A fitted model's guesses for materials that may not exist (not simulated directly):

ML-r2SCAN with HSE06 band edges run on AlN(0001̄)–Ti₃Ir interface (remark: this method failed a lab check) finished: electron barrier = 1.61 eV
ML-r2SCAN with HSE06 band edges run on diamond(001)–Y₂C interface (remark: this method failed a lab check) finished: electron barrier = 4.22 eV
ML-r2SCAN with HSE06 band edges run on Y2In on c-BN(001) (remark: this method failed a lab check) finished: electron barrier = 3.42 eV
ML-r2SCAN with HSE06 band edges run on N-terminated diamond(001)–TaRu interface (remark: this method failed a lab check) finished: electron barrier = 3.41 eV
ML-r2SCAN with HSE06 band edges run on 3C-SiC(001)–TiSb interface (remark: this method failed a lab check) finished: electron barrier = 0.24 eV
ML-r2SCAN with HSE06 band edges run on GaN(101̄0)–IrSn₂ interface (remark: this method failed a lab check) finished: electron barrier = 1.29 eV
ML-r2SCAN with HSE06 band edges run on Si(111)–Pd₃Pb interface (remark: this method failed a lab check) finished: electron barrier = 0.62 eV
ML-r2SCAN with HSE06 band edges run on Si(111)–CrSi interface (remark: this method failed a lab check) finished: electron barrier = 0.49 eV
ML-r2SCAN with HSE06 band edges run on GaAs(001)–BeCu interface (remark: this method failed a lab check) finished: electron barrier = 0.67 eV
ML-r2SCAN with HSE06 band edges run on ZnTe(001)–FeAs interface (remark: this method failed a lab check) finished: electron barrier = 1.42 eV
ML-r2SCAN with HSE06 band edges run on 3C-SiC(001)–Ca₂N interface (remark: this method failed a lab check) finished: electron barrier = 0.56 eV
ML-r2SCAN with HSE06 band edges run on GaAs(001)–YPt₃ interface (remark: this method failed a lab check) finished: electron barrier = 0.58 eV
ML-r2SCAN with HSE06 band edges run on AlN(101̄0)–Zr₅Ge₃ interface (remark: this method failed a lab check) finished: electron barrier = 2.39 eV
ML-r2SCAN with HSE06 band edges run on Ru2Si on SiGe(001) (remark: this method failed a lab check) finished: electron barrier = 0.78 eV
ML-r2SCAN with HSE06 band edges run on F-terminated diamond(110)–Be₅Au interface (remark: this method failed a lab check) finished: electron barrier = 0.61 eV
ML-r2SCAN with HSE06 band edges run on GaAs(110)–V₂C interface (remark: this method failed a lab check) finished: electron barrier = 0.47 eV
ML-r2SCAN with HSE06 band edges run on ZnS(001)–CaGe interface (remark: this method failed a lab check) finished: electron barrier = 0.71 eV
ML-r2SCAN with HSE06 band edges run on 6H-SiC(0001̄)–Sc₅Si₃ interface (remark: this method failed a lab check) finished: electron barrier = 0.94 eV
ML-r2SCAN with HSE06 band edges run on c-BN(110)–YPd₃ interface (remark: this method failed a lab check) finished: electron barrier = 2.48 eV
ML-r2SCAN with HSE06 band edges run on 3C-SiC(110)–Rh₂P interface (remark: this method failed a lab check) finished: electron barrier = 0.61 eV
ML-r2SCAN with HSE06 band edges run on O-terminated diamond(001)–TaPt₃ interface (remark: this method failed a lab check) finished: electron barrier = 3.09 eV
ML-r2SCAN with HSE06 band edges run on Re on AlGaSb2(110) (remark: this method failed a lab check) finished: electron barrier = 0.28 eV
ML-r2SCAN with HSE06 band edges run on BeTe(001)–VSn₂ interface (remark: this method failed a lab check) finished: electron barrier = 1.90 eV
ML-r2SCAN with HSE06 band edges run on SiGe(001)–MnSi interface (remark: this method failed a lab check) finished: electron barrier = 0.70 eV
ML-r2SCAN with HSE06 band edges run on AlN(0001̄)–CoPt interface (remark: this method failed a lab check) finished: electron barrier = 3.19 eV
ML-r2SCAN with HSE06 band edges run on GaN(0001)–LaB₆ interface (remark: this method failed a lab check) finished: electron barrier = 0.38 eV
ML-r2SCAN with HSE06 band edges run on 4H-SiC(0001̄)–ZrCu₅ interface (remark: this method failed a lab check) finished: electron barrier = 1.72 eV
ML-r2SCAN with HSE06 band edges run on Si(001)–NiAs₂ interface (remark: this method failed a lab check) finished: electron barrier = 0.58 eV
ML-r2SCAN with HSE06 band edges run on YPt2 on H-terminated diamond(001) (remark: this method failed a lab check) finished: electron barrier = 3.75 eV
ML-r2SCAN with HSE06 band edges run on AgZn on β-Ga2O3(001) (remark: this method failed a lab check) finished: electron barrier = 0.87 eV
ML-r2SCAN with HSE06 band edges run on InGaAs₂(001)–AuZn interface (remark: this method failed a lab check) finished: electron barrier = 0.07 eV
ML-r2SCAN with HSE06 band edges run on 4H-SiC(0001)–ReB₂ interface (remark: this method failed a lab check) finished: electron barrier = 0.62 eV